Estimates for ideal, clean interfaces

P63/mmc PtSn(10-10) on Fm-3m NaCl(110) was studied in ML-r²SCAN+rVV10 (remark: this method failed a lab check: work of separation), where its work of separation equals 0.54 J/m^2.
Within ML-r²SCAN+rVV10, cubic titanium nickel tin (110) deposited on orthorhombic lanthanum indate (100) is found to have a work of separation of 2.55 J/m^2.
hexagonal titanium(10-11) deposited on hexagonal CoSn(0001) was studied in ML-r²SCAN+rVV10, where its work of separation equals 4.74 J/m^2.
Within ML-r²SCAN+rVV10, cubic Sr3SnO(100) deposited on cubic tantalum nitride (100) is found to have a work of separation of 1.31 J/m^2.